Surrogate-model predictions for materials that may not exist.

We ran ML-r2SCAN meta-GGA on the (01-12) surface of KY2NaO4 [P-3m1] and found that its γ_surf is 0.79 J/m2.
When a germanium carbide(10-11) slab [#156] is calculated with ML-r2SCAN meta-GGA, the γ_surf is 2.64 J/m2.
When the (10-1) surface of Dy2B4O9 [P-1] is calculated with ML-r2SCAN+U+rVV10, the γ_surf is 1.14 J/m2.
When a (10-12)-oriented surface of hafnium iron arsenide (HfFe4As4) [#164] is calculated with ML-r2SCAN+rVV10, the γ_surf is 1.04 J/m2.
We ran ML-r2SCAN meta-GGA on a copper magnesium tin selenide(100) slab [#82] and found that its γ_surf is 0.58 J/m2.
We ran ML-r2SCAN meta-GGA on the (114) surface of Sc3Al4Ge4 [Immm] and found that its γ_surf is 0.80 J/m2.
We ran ML-r2SCAN meta-GGA on the (10-14) surface of Si3Al2C6 [R-3c] and found that its γ_surf is 1.69 J/m2.
When an intermetallic Fe2Ag3Ga(01-13) slab [#164] is calculated with ML-r2SCAN meta-GGA, the γ_surf is 1.16 J/m2.